The following values are all machine-learning estimates of the named functional's results, rather than calculations or measurements. Some random noise has been added.

Modelling the nearest-neighbour pair of the Ba_Ge substitutional defect and substitutional As on the Ge site in SiGe, ordered as zinc blende (the real alloy is random) with ML-predicted HSE06, one finds that the neutral-pair binding energy is about 1.3 eV.
Density functional theory with ML-predicted HSE06 puts the neutral-state binding energy for an extra Nb atom between lattice sites next to W at an interstitial site in SiGe, ordered as zinc blende (the real alloy is random) at 0.97 eV.
Next is interstitial Li trapped by a vacancy with one N on neighbouring lattice sites in germanium, where ML-predicted HSE06 puts the trap binding energy (last interstitial only, all species neutral, positive if trapped) at about 2.5 eV.
Method: ML-predicted HSE06; property: total association energy (energy released when the vacancy and all dopants come together, all species neutral); structure: a single Ge2SeV defect in silicon; value: about 3.95 eV.
With ML-predicted HSE06, the binding energy (neutral pair relative to its separate neutral parts, positive if bound) for the first-neighbour pair formed by one Au atom in place of a host Ge atom and Sr occupying one Si site in SiGe, ordered as zinc blende (the real alloy is random) is 1.84 eV.
Here the defect-pair binding energy (all species neutral, positive for attraction) for the nearest-neighbour configuration of the Zr_i defect and an interstitial Ni atom in germanium is given by ML-predicted HSE06 as 1.29 eV.
[ML-predicted HSE06] The pair dissociation energy (energy needed to split the neutral pair into isolated neutral defects) for the 1NN complex of Li at an interstitial site with a single Hf interstitial in SiGe (F-43m) is 0.93 eV.
For silicon containing an interstitial Ni atom attached to a dopant-vacancy complex of composition Sb2V, we find the ML-predicted HSE06 interstitial trapping energy (energy before capture minus energy after, neutral charge states throughout) to be 2.94 eV.
Within ML-predicted HSE06, the neutral-state binding energy for Li on a host lattice site immediately neighbouring a single Fe interstitial in germanium comes to 1.73 eV.
In the case of germanium containing F on a host lattice site and In substituting for Ge as nearest neighbours (remark: all defects neutral), the pair binding energy from ML-predicted HSE06 is 1.52 eV.
With exchange and correlation described by ML-predicted HSE06, the binding energy (neutral pair relative to its separate neutral parts, positive if bound) for interstitial N adjacent to a single Mg atom replacing Si in SiGe, ordered as zinc blende (the real alloy is random) is 1.53 eV.
